Mn1 Nb1 Ta1 W1 (P4mm)
functional: ML-r²SCAN
plasma frequency: 5.8 eV

BaPd2CdSn (P4/nmm)
functional: ML-r²SCAN
plasma frequency: 4.2 eV

YRh2Zn5 (Immm)
functional: ML-r²SCAN
plasma frequency: 4.9 eV

La6Au4Pd (I-42m)
functional: ML-r²SCAN
plasma frequency: 2.0 eV